Every entry in this file is a machine-learned estimate of what the listed functional would return, not a calculated or measured result. Some random noise has been added.

According to ML-predicted DFT-HSE06, the binding energy (positive if they attract) (between neutral defects) for Cu replacing Zn next to a Zn vacancy in zincblende zinc sulphide equals 0.4 eV.
Within ML-predicted DFT-HSE06, the neutral binding energy (referenced to the two isolated neutral defects, positive if pairing is favoured) for a pair of adjacent defects in monolayer MoSe2 comprising the strontium-on-Mo substitution and zirconium at a site normally held by Mo comes to 0.80 eV.
For a system consisting of a nearest-neighbor Li_Hf–Re_Hf pair in HfZrO4 (HZO) (Pc, no. 7, alloy in an ordered configuration), the ML-predicted DFT-HSE06 binding energy (positive if they attract) (between neutral defects) is 2.37 eV.
For a pair made of a Na-for-La substitution and a F interstitial (Na(La)–F(i)) in hexagonal lanthanum(III) oxide, ML-predicted DFT-HSE06 gives the binding energy (positive if they attract) (between neutral defects) as about 0.7 eV.
If you need the pair binding energy (isolated defects minus complex) for neutral pair from neutral constituents for Ga on Ti's site next to vanadium on Ti's site in rutile TiO2 (P42/mnm), ML-predicted DFT-HSE06 gives 3.1 eV.
The entry for the 1NN complex of one arsenic atom in place of a host Se atom with hafnium occupying one Mo site in monolayer MoSe2 records the ML-predicted DFT-HSE06 binding energy (cost of moving the two defects far apart, all species neutral) as 0.6 eV.
Within ML-predicted DFT-HSE06, the binding energy E_b (> 0 is attractive) for neutral pair from neutral constituents for the (Ge_{Si}–P_{N}) defect complex in beta-N4Si3 comes to about 1.3 eV.
We consider a lanthanum dopant on a titanium site adjacent to a vacancy on the oxygen sublattice in rutile (O₂Ti), for which the ML-predicted DFT-HSE06 binding energy (positive if they attract) (between neutral defects) is 3.5 eV.
The ML-predicted DFT-HSE06 functional places the binding energy E$_b$ (positive = bound) for neutral pair from neutral constituents for a phosphorus atom occupying a strontium lattice site complexed with a phosphorus atom occupying an oxygen lattice site in tetragonal SrTiO$_3$ (I4/mcm, tetragonal) at 3.1 eV.
Using ML-predicted DFT-HSE06, we find that the neutral complex binding energy for an adsorbed lithium atom paired with the copper adatom at nearest-neighbour distance in monolayer MoTe2 is 1.05 eV.
For the binding energy (positive if they attract) (between neutral defects) for a Sc–vacancy defect pair (Scᵢ–V_{O}) in MgO, the ML-predicted DFT-HSE06 value is 3.9 eV.
What does ML-predicted DFT-HSE06 give for the binding energy (positive if they attract) (between neutral defects) of a Na–Ag defect pair (Na$_\text{i}$–Ag$_\text{i}$) in C-type Y$_{2}$O$_{3}$? about 0.44 eV.
